Neither calculated nor measured, every value below is a machine-learned model's estimate of what the named method would find. Some random noise has been added.

Our surrogate HSE06 estimate of the association energy (energy released on pairing, with all species neutral) for 3C-SiC containing Sr occupying one Si site and the Ga-on-Si substitution as nearest neighbours is about 0.1 eV.
Density functional theory with surrogate HSE06 puts the binding energy for tetragonal SrTiO3 with Se substituting for O sitting right next to an interstitial Ni atom (remark: all defects neutral) at 0.38 eV.
The surrogate HSE06 result for the binding energy (drop in energy from two distant neutral defects to one neutral pair) of a single Nb interstitial and a single Pd interstitial side by side in GeO2 (P3121) is 2.02 eV.
According to surrogate HSE06, the pair binding energy for an adsorbed Ta atom taken up by the S monovacancy in monolayer MoS2 (remark: all defects neutral) equals about 1.88 eV.
For the binding energy (neutral pair relative to its separate neutral parts, positive if bound) of the first-neighbour pair formed by the S interstitial and Ru substituting for Hf in hafnon, HfSiO4, surrogate HSE06 yields 3.2 eV.
If surrogate HSE06 is used for an adsorbed Al atom with Cl occupying one S site as its nearest neighbour in monolayer WS2, the resulting neutral complex binding energy is 2.77 eV.
For the association energy (energy released on pairing, with all species neutral) of a single Au atom replacing Si in the first coordination shell of the S-on-C substitution in 4H-SiC, surrogate HSE06 yields 3.65 eV.
For the pair stabilization energy (energy saved by combining two neutral defects into a neutral complex) for a single Ba atom replacing In paired with the Se-on-P substitution at nearest-neighbour distance in zinc-blende InP, the surrogate HSE06 value is about 1.74 eV.
Entry for the Nb interstitial and a single Cr atom replacing Al in adjacent positions in the Al2O3 (C2/m) lattice (remark: all defects neutral): surrogate HSE06 pair binding energy = 4.1 eV.
The surrogate HSE06 prediction for the association energy (energy released on pairing, with all species neutral) of substitutional Au on the Ge site and a single H interstitial on neighbouring sites in rutile GeO2 is about 2.6 eV.
For S at an interstitial site with one Na atom in an interstitial position as its nearest neighbour in Hf0.5Zr0.5O2 in hafnia's polar orthorhombic form, with Hf and Zr in alternate (001) planes, the neutral-pair binding energy (positive when the pair is more stable than its separate neutral parts) at the surrogate HSE06 level of theory is about 3.71 eV.
Note that the surrogate HSE06 pair stabilization energy (energy saved by combining two neutral defects into a neutral complex) for a pair of adjacent defects in BN (F-43m) comprising the Zr-on-B substitution and the N monovacancy is about 3.93 eV.
Question: For interstitial Ti adjacent to an extra W atom between lattice sites in hexagonal La2O3, what is the complex binding energy (sum of the two neutral formation energies minus that of the neutral pair) in surrogate HSE06? Answer: 1.4 eV.
The surrogate HSE06 prediction for the neutral complex binding energy of a pair of adjacent defects in ZnTe (F-43m) comprising one Zr atom in an interstitial position and interstitial H is about 2.2 eV.
In the case of one B atom adsorbed on the sheet as a nearest neighbour of a single Ni atom replacing Mo in monolayer MoSe2, the neutral-state binding energy from surrogate HSE06 is 2.88 eV.
In the case of one Au atom in place of a host Ce atom in the first coordination shell of the B_Ce substitutional defect in CeO2, the pair stabilization energy (energy saved by combining two neutral defects into a neutral complex) from surrogate HSE06 is 0.3 eV.
